Estimates for ideal, clean interfaces

Within surrogate r²SCAN+rVV10, the wurtzite-derived Mg2PN3(100)/rhombohedral ScCl3(0001) interface is found to have a W_sep of 0.27 J/m2.

Within surrogate r²SCAN+rVV10, Fd-3m HfMo2(100) on C2/m Gd3BiO3(100) (remark: this method failed a lab check: work of separation) is found to have a W_sep of 2.92 J/m2.

Within surrogate r²SCAN+rVV10, the antiperovskite Ti3AlN(100)/hexagonal AuSn(10-11) interface is found to have a W_sep of 2.51 J/m2.

Within surrogate r²SCAN+rVV10, the rhombohedral CaCN2(01-12)/scheelite-type SrZnF4(001) interface is found to have a W_sep of 0.83 J/m2.

Within surrogate r²SCAN+rVV10, P63/mmc Mg(10-11) on I-42d CuAlS2(101) (remark: this method failed a lab check: work of separation) is found to have a W_sep of 0.96 J/m2.

the cubic HfRu(110)/rutile IrO2(110) interface was studied in surrogate r²SCAN+rVV10, where its W_sep equals 4.58 J/m2.

Within surrogate r²SCAN+rVV10, the hexagonal Dy(0001)/hexagonal Hf(0001) interface is found to have a W_sep of 2.98 J/m2.

Within surrogate r²SCAN+rVV10, the orthorhombic CuSbS2(001)/tetragonal RbN3(100) interface is found to have a W_sep of 0.4 J/m2.

W(110) on V-ended V3Si(111) (A15 structure) was studied in surrogate r²SCAN+rVV10 (remark: this method has passed no lab check, and failed one on pairs that react), where its W_sep equals 5.07 J/m2.

the cubic Fe(110)/trigonal GaPO4(0001) interface was studied in surrogate r²SCAN+rVV10 (remark: this method failed a lab check: work of separation), where its W_sep equals 1.93 J/m2.

Within surrogate r²SCAN+rVV10, Zr(0001) on TiSi(001) (FeB structure) (remark: this method has passed no lab check, and failed one on pairs that react) is found to have a W_sep of 3.38 J/m2.

Within surrogate r²SCAN+rVV10, the α-Ti3SiC2(0001)/tetragonal Ir3Si(101) interface is found to have a W_sep of 6.18 J/m2.

Within surrogate r²SCAN+rVV10, the Mg(0001)–rutile-type GeO2(100) interface (remark: this method failed a lab check: a work of adhesion's change between two substrates) is found to have a W_sep of 2.12 J/m2.

Within surrogate r²SCAN+rVV10, the hexagonal Zr(0001)/rhombohedral CuAlO2(11-20) interface (remark: this method failed a lab check: work of separation) is found to have a W_sep of 2.24 J/m2.

the tetragonal NbAs(001)/hexagonal InN(10-10) interface was studied in surrogate r²SCAN+rVV10 (remark: this method failed a lab check: work of separation), where its W_sep equals 3.4 J/m2.

Within surrogate r²SCAN+rVV10, Im-3m Cr(110) on Fm-3m LaS(100) is found to have a W_sep of 1.81 J/m2.

Within surrogate r²SCAN+rVV10, the cubic Ni3Ge(110)/fcc Al(111) interface is found to have a W_sep of 4.62 J/m2.

the chalcopyrite ZnSnSb2(110)/tetragonal HgCdTe2(100) [zincblende (110)] interface was studied in surrogate r²SCAN+rVV10, where its W_sep equals 0.94 J/m2.

Within surrogate r²SCAN+rVV10, the bcc K(111)/orthorhombic Co2Si(001) interface is found to have a W_sep of 1.33 J/m2.

the L12 CuAu3(100)/hexagonal LaBr3(10-10) interface was studied in surrogate r²SCAN+rVV10 (remark: this method failed a lab check: work of separation), where its W_sep equals 0.49 J/m2.

Within surrogate r²SCAN+rVV10, the tetragonal TiAl(001)/hexagonal Si3N4(10-10) interface (remark: this method failed a lab check: work of separation) is found to have a W_sep of 4.01 J/m2.

I4/mmm WSi2(001) on R-3m TlBiTe2(10-14) was studied in surrogate r²SCAN+rVV10 (remark: this method failed a lab check: work of separation), where its W_sep equals 1.37 J/m2.

Within surrogate r²SCAN+rVV10, the tetragonal W2B(001)/orthorhombic SrRuO3(010) interface is found to have a W_sep of 6.03 J/m2.

the hexagonal NiSb(0001)/α-GaGeTe(0001) interface was studied in surrogate r²SCAN+rVV10 (remark: this method failed a lab check: work of separation), where its W_sep equals 1.5 J/m2.